Estimates from a network trained on simulations for real and hypothetical materials (not first-principles results):

1. Cs2Ni3Po3Bi2Te4 (R3): ML-r²SCAN largest magnetic moment from the spin density integrated over an atomic sphere 0.8 μ_B
2. IrCo2Y5 (#140): ML-r²SCAN largest magnetic moment from the spin density integrated over an atomic sphere 1.3 μ_B
3. LaPtFeO6 (#102): ML-r²SCAN+U largest magnetic moment from the spin density integrated over an atomic sphere 3.9 μ_B
4. Mn3Ba2N2 (#64): ML-r²SCAN largest magnetic moment from the spin density integrated over an atomic sphere 3.1 μ_B
5. USe2F2 (P-1): ML-r²SCAN+rVV10 largest magnetic moment from the spin density integrated over an atomic sphere 1.6 μ_B
6. LaTaCr (Imma): ML-r²SCAN largest magnetic moment from the spin density integrated over an atomic sphere 2.8 μ_B
7. CrSrSe2 (#129): ML-r²SCAN+rVV10 largest magnetic moment from the spin density integrated over an atomic sphere 3.5 μ_B
8. CoNbHf2 (#123): ML-r²SCAN largest magnetic moment from the spin density integrated over an atomic sphere 1.4 μ_B